Task: estimate the ML-r2SCAN+rVV10 result for ZrInCuSe2S (#62).
Answer: mean lattice thermal conductivity with one isotope of each element at 300 K by the Boltzmann equation in r2SCAN 0.87 W/(m K)

Q: What does ML-r²SCAN give for IrNi2Cr3La (#140)?
A: The shear modulus is 57 GPa.

Q: What does ML-r2SCAN+rVV10 with HSE06 band edges give for antisite Mg on the In sublattice (Mg_{In}) in InMgPS (#160) (remark: further charges may be stable)?
A: The transition level above valence band (0/-1) is 0.24 eV.

Task: estimate the ML-r2SCAN+rVV10 result for CdZn2S3 (#9).
Answer: shear modulus 26.9 GPa

Task: estimate the ML-r2SCAN with HSE06 band edges result for VPt on AlN(000-1) (remark: this method failed a lab check).
Answer: electron barrier 2.27 eV

Q: What does ML-r²SCAN give for Sr2BN2I (#166)?
A: The bulk modulus is 44.2 GPa.

Task: estimate the ML-r²SCAN result for Mn3C2 (#62).
Answer: formation energy 0.05 eV/atom

Q: What does ML-r²SCAN give for InAs(110) with a ScRh3 overlayer?
A: The interface energy is 0.12 J/m².

Task: estimate the ML-r²SCAN result for the (010) face of ScZn2Ti3 (#30).
Answer: surface energy 1.73 J/m2

Task: estimate the ML-r²SCAN result for Ba3YAlGeO8 (Pc) (temperature: 300).
Answer: mean lattice thermal conductivity with one isotope of each element at 300 K by the Boltzmann equation in r2SCAN 1.30 W/(m K)

Task: estimate the ML-HSE06 result for antisite Pb on the Zn sublattice (Pb_{Zn}) in PbZn2O4 (#65) (remark: further charges may be stable).
Answer: transition level above valence band (+1/0) 1.41 eV

Task: estimate the ML-r2SCAN+rVV10 result for the Ta2C(01-11) (P-3m1)/ZrGeO4(001) (I4_1/a) interface (remark: this method failed a lab check).
Answer: work of separation 2.10 J/m²